At the ML-RPBE level, the (001) surface of Y5Sb2Se9 (P2/m) shows an adsorption energy of atomic nitrogen at the GGA-RPBE level of 0.63 eV.
At the ML-DFT-r2SCAN level, Mg4Au3 (R-3) shows a ΔH<sub>f</sub> of -0.56 eV/atom.
According to ML-HSE06 on a learned potential's paths, Ag migration by the interstitial mechanism in BaLaAgTe3 (Cmcm) (charge: 1, path: the easiest) has an activation barrier for hopping of 0.70 eV.
According to ML-DFT-HSE06, Pb incorporated on the Nb sublattice (PbNb) in K<sub>3</sub>Cu<sub>3</sub>Nb<sub>2</sub>S<sub>8</sub> (C2/c, #15) (remark: further charges may be stable) has an ε(0/−1) − E<sub>v</sub> of 0.98 eV.
At the ML-r2SCAN+rVV10 level, ordered Ge<sub>0.5</sub>Si<sub>0.5</sub>N (P4<sub>1</sub>2<sub>1</sub>2, #92) shows a shear modulus of elasticity of 64 GPa.
At the ML-DFT-r2SCAN level, LaGe<sub>3</sub>N<sub>5</sub> (P2<sub>1</sub>3, #198) shows a ΔH<sub>f</sub> of -0.47 eV/atom.
At the ML-r2SCAN+U level, ZnMn<sub>3</sub>Ga<sub>8</sub>O<sub>16</sub> (R3m, #160) shows a ΔH<sub>f</sub> of -2.13 eV/atom.
According to ML-DFT-r2SCAN, Sc3CrVS7 (P63) (remark: without LO-TO splitting) has a highest-frequency Γ mode without LO–TO splitting of 386 cm^-1.
According to ML-DFT-HSE06, the (10-1) Sr<sub>2</sub>(HF<sub>2</sub>)(AsF<sub>6</sub>)F<sub>2</sub> surface (P-1, #2) (from the bulk band edges) has a VBM depth below vacuum of 10.50 eV.
According to ML-DFT-r2SCAN, the (103) surface of Ca2Ag2SiO5 (P-1) (from the bulk band edges) has a VBM depth below vacuum of 4.91 eV.
At the ML-r2SCAN+rVV10 level, Rb<sub>2</sub>Bi<sub>2</sub>S<sub>3</sub>F<sub>2</sub> (C2/m, #12) shows an electron band mass of 0.39 m_0.
According to ML-DFT-r2SCAN, Cu<sub>3</sub>GeO<sub>5</sub> (I-42m, #121) has a predicted bandgap energy of 0.76 eV.